Task: estimate the ML-r²SCAN+rVV10 result for Ag₂BeSiTe₄ [P4₂/mnm, tetragonal].
Answer: vibrational Helmholtz energy A_vib at 50 K 28.1 meV per atom

Task: estimate the ML-r2SCAN meta-GGA result for MnNAu₂ [I4/mmm, tetragonal].
Answer: rms Fermi velocity ⟨v_F²⟩^(1/2) 5.41 ×10⁵ m/s